crystal, symmetry, case, theory, result
Cr2V3C4 (chromium vanadium carbide), "C2/m, #12", (20-1) surface plane, ML-r2SCAN, vacuum work function 4.21 eV
CsLaS2, R-3m, "(0001) surface, from the bulk band edges", ML-HSE06, valence band maximum below the vacuum level 2.62 eV